Learned estimates of DFT results for known or invented materials:

Calculations on amorphous Se-Ge-Sb-As (19 at.% Ge, 16 at.% Sb and 7 at.% As, balance Se) with ML-r2SCAN+rVV10 (remark: a learned potential made the glass) yield an energy of formation ΔE_f of -0.2 eV/atom. With ML-r2SCAN+rVV10, we obtain for amorphous In-Sn-Al-O (cation ratio In:Sn:Al = 62:20:18) (remark: a learned potential made the glass) an energy of formation ΔE_f of -2.0 eV/atom.